Approximate values: calculated results with some random noise added.

The approximate HSE06 result for the migration barrier (in all three dimensions) of Ge diffusing interstitially in rhombohedral lithium metatantalate (R3c, charge state +4) is about 3.33 eV.
System: Br diffusing interstitially in zinc monoselenide (ZnSe) (charge state -1); functional: approximate HSE06; migration barrier (in all three dimensions): 0.02 eV.
Entry for migration of the As_Si–Vac_Si pair in elemental silicon (Si) (charge state -1, unpaired electrons: 2) (remark: If the spin changes on the way, to 0 unpaired electrons, the barrier in r2SCAN could be as low as 1.15 eV; If the spin changes on the way, to 0 unpaired electrons, the barrier in HSE06 could be as low as 1.19 eV): approximate HSE06 migration barrier (in all three dimensions) = about 1.40 eV.
Using approximate r2SCAN, we find that the migration barrier (in all three dimensions) for migration of the Sn_Al–Vac_Al pair in aluminium arsenide (AlAs) (charge state -2) is about 2.45 eV.
Our approximate HSE06 estimate of the migration barrier (within the (0 0 1) plane) for migration of the Ti_La–Vac_La pair in hexagonal lanthanum sesquioxide (P-3m1, charge state -2) is about 1.94 eV.
